compound; method; remark; n-type barrier height [eV]
cubic CoAl2O4(110) covered by orthorhombic YSi(001); ML-r2SCAN+rVV10 with HSE06 band edges; this method failed a lab check; 2.2
hexagonal LiO(10-10) covered by rhombohedral Ti2O3(11-20); ML-r2SCAN+rVV10 with HSE06 band edges; this method failed a lab check; 2.1
rhombohedral KErS2(10-14) covered by D0a TaNi3(001); ML-r2SCAN+rVV10 with HSE06 band edges; "this method failed a lab check; 4f levels left out"; 0.9
tetragonal CaMoO4(001) covered by rutile RuO2(110); ML-r2SCAN+rVV10 with HSE06 band edges; this method failed a lab check; 2.0
tetragonal ScVO4(101) covered by orthorhombic Ti9Se2(010); ML-r2SCAN+rVV10 with HSE06 band edges; this method failed a lab check; 0.3
monoclinic Bi2O3(010) covered by hexagonal Pt2B(0001); ML-r2SCAN+rVV10 with HSE06 band edges; this method failed a lab check; 1.4
hexagonal ZnO(0001)A covered by tetragonal WSi2(110); ML-r2SCAN+rVV10 with HSE06 band edges; this method failed a lab check; 0.2
tetragonal ZnF2(100) covered by tetragonal NbP(101); ML-r2SCAN+rVV10 with HSE06 band edges; this method failed a lab check; 1.3